Task: estimate the ML-r2SCAN+rVV10 result for Br2HgPb (space group R-3m) (remark: without LO-TO splitting).
Answer: highest optical phonon frequency at Γ 136 1/cm

Q: What does ML-r²SCAN give for CuAg9Mg2 (space group I41/amd)?
A: The bare plasma frequency ω_pl is 7.49 eV.

Task: estimate the ML-r2SCAN+rVV10 result for orthorhombic AlInN2(010) [wurtzite (10-10)]/rock-salt MgO(100) (remark: this method failed a lab check).
Answer: ideal work of separation 0.88 J/m2

Q: What does ML-r²SCAN give for the LaMgO6SrTa (100) surface (space group F-43m)?
A: The VBM depth below vacuum is 4.88 eV.

Task: estimate the ML-HSE06 on a learned potential's paths result for Cu vacancy (V_Cu) diffusion in Cu3GdO3 (space group Im-3) (ion charge: 2, path: the easiest).
Answer: E_m 0.67 eV

Q: What does ML-r2SCAN+U give for NiO9S3 (space group Cc)?
A: The bulk elastic modulus is 27.3 GPa.

Q: What does ML-r²SCAN give for Ca9N10Ra6Si20 (space group C2/m)?
A: The estimated E_gap is 0.00 eV.

Q: What does ML-r²SCAN give for ZnPd6Ba2 (space group P-62m)?
A: The shear elastic modulus is 27.0 GPa.

Q: What does ML-r²SCAN give for HfAlSiPt (space group P2/m)?
A: The bulk elastic modulus is 159 GPa.

Q: What does ML-r²SCAN give for amorphous Ta2O5–TiO2–P2O5 (45.1 mol% Ta2O5, 49.6 mol% TiO2, 5.3 mol% P2O5) (remark: a learned potential made the glass)?
A: The dielectric constant κ (static) is 19.8.

Task: estimate the ML-r²SCAN result for a neutral F vacancy (V_F) in CuF4Sr (space group I4/mcm) (F-rich).
Answer: defect formation energy 4.36 eV

Task: estimate the ML-r²SCAN result for the Se4Ta3 (10-10) surface (space group P63/m).
Answer: r²SCAN adsorption energy of H2O -1.35 eV

Task: estimate the ML-HSE06+SOC result for the interface of In0.4375Al0.1875Ga0.375As0.625P0.375 with In0.0625Ga0.9375As0.875P0.125 grown on In0.96Ga0.04P(001) (remark: this method failed a lab check).
Answer: valence band offset (In0.4375Al0.1875Ga0.375As0.625P0.375 relative to In0.0625Ga0.9375As0.875P0.125) -0.31 eV

Task: estimate the ML-r2SCAN with HSE06 band edges result for substitutional Pd on the Hf site (Pd_Hf) in CeHf3O8 (space group P-1) (at the chemical potential limit most favorable to the defect) (remark: further charges may be stable).
Answer: midgap formation energy 1.94 eV

Q: What does ML-r²SCAN give for a-SiO2/(Al,B)O_x/a-HfO2 (Al:B = 50:50 in the interlayer) (remark: a learned potential made the glass; this method failed a lab check; the HfO2 is largely crystalline)?
A: The gate threshold voltage shift is 0.027 V.

Q: What does ML-r2SCAN+rVV10 give for GaLiMg2Te4 (space group I-42m)?
A: The bulk elastic modulus is 34.7 GPa.